Estimated by a model fitted to DFT

ML-estimated r2SCAN+rVV10 run on ZrW2(111) [Fd-3m] on TmIn3(100) [Pm-3m] finished: W_sep = 3.68 J m-2